Machine-learning estimates, not calculations

hexagonal TaSi2(0001)/cubic Pb(100) junction / surrogate r2SCAN+rVV10 / work of separation 1.6 J m⁻²
rhombohedral KHoS2(0001)/hexagonal GaS(0001) junction / surrogate r2SCAN+rVV10 / work of separation 0.2 J m⁻²
hexagonal Pd2Ge(11-21)/cubic TaRuSb(110) junction / surrogate r2SCAN+rVV10 (remark: this method failed a lab check: work of separation) / work of separation 2.7 J m⁻²
Pnma PdSi(011) on P63/mmc PtSb(10-10) / surrogate r2SCAN+rVV10 / work of separation 1.9 J m⁻²
Ga2O3(0001) (corundum structure) covered by Rh(111) / surrogate r2SCAN+rVV10 (remark: this method failed a lab check: a work of adhesion's change between two substrates) / work of separation 1.5 J m⁻²
cubic K2Se(110)/cubic ZnS(110) junction / surrogate r2SCAN+rVV10 / work of separation 0.7 J m⁻²
cubic PrHg(110)/orthorhombic Ga(001) junction / surrogate r2SCAN+rVV10 / work of separation 1.9 J m⁻²
cubic CsAu(110)/cubic CdSe(100) junction / surrogate r2SCAN+rVV10 / work of separation 0.7 J m⁻²
tetragonal TaO2(100)/hexagonal LiPd(10-10) junction / surrogate r2SCAN+rVV10 / work of separation 1.2 J m⁻²
orthorhombic PdGe(111)/cubic Cu(100) junction / surrogate r2SCAN+rVV10 / work of separation 2.6 J m⁻²
orthorhombic Cr3C(001)/cubic Si(100) junction / surrogate r2SCAN+rVV10 (remark: this method failed a lab check: work of separation) / work of separation 3.9 J m⁻²
orthorhombic Ni2Si(001)/W(110) (Im-3m) junction / surrogate r2SCAN+rVV10 / work of separation 5.1 J m⁻²
orthorhombic Ni2Si(100)/hexagonal ZrTe(11-20) junction / surrogate r2SCAN+rVV10 / work of separation 2.7 J m⁻²
tetragonal In(001)/orthorhombic Pd3S(111) junction / surrogate r2SCAN+rVV10 / work of separation 2.9 J m⁻²
hexagonal Pd2Si(0001)/hexagonal Zr(10-11) junction / surrogate r2SCAN+rVV10 / work of separation 3.9 J m⁻²
BaO-ended BaZrO3(001) (cubic perovskite structure) covered by Sr(111) / surrogate r2SCAN+rVV10 (remark: this method failed a lab check: a work of adhesion's change between two substrates) / work of separation 0.6 J m⁻²
P-6m2 MoP(0001) on I-42d CuPN2(110) / surrogate r2SCAN+rVV10 (remark: this method failed a lab check: work of separation) / work of separation 3.4 J m⁻²
hexagonal BaAg5(0001)/cubic PbS(100) junction / surrogate r2SCAN+rVV10 (remark: this method failed a lab check: work of separation) / work of separation 1.1 J m⁻²
Pnnm Pd2B(010) on Pnma YScO3(001) / surrogate r2SCAN+rVV10 (remark: this method failed a lab check: work of separation) / work of separation 1.5 J m⁻²
B-ended AlB2(0001) (aluminium diboride structure) covered by Cu3Au(111) / surrogate r2SCAN+rVV10 (remark: this method has passed no lab check, and failed one on pairs that react) / work of separation 2.8 J m⁻²
P6/mmm CoSn(10-10) on I-42d SiO2(101) / surrogate r2SCAN+rVV10 (remark: this method failed a lab check: work of separation) / work of separation 1.9 J m⁻²
trigonal Si3N4(10-10)/cubic KMgH3(110) junction / surrogate r2SCAN+rVV10 / work of separation 2.5 J m⁻²
tetragonal InGaSb2(100) [zincblende (110)]/cubic NaCl(110) junction / surrogate r2SCAN+rVV10 / work of separation 0.2 J m⁻²
cubic TiW(100) [bcc (100)]/cubic CdSe(100) junction / surrogate r2SCAN+rVV10 (remark: this method failed a lab check: work of separation) / work of separation 2.5 J m⁻²